Surrogate-model predictions

ML-r2SCAN+rVV10 run on tetragonal CuMnAs(100)/tetragonal CuGaS₂(101) (remark: this method failed a lab check: work of separation) finished: ideal work of separation = 1.13 J/m^2
ML-r2SCAN+rVV10 run on Pm-3m TbMg(110) on P63/mmc Mg(0001) finished: ideal work of separation = 1.4 J/m^2